compound, symmetry, method, Im ε_inter at ħω = 0.5 eV
BaW4Ge12, Im-3, ML-DFT (r2SCAN), 43.5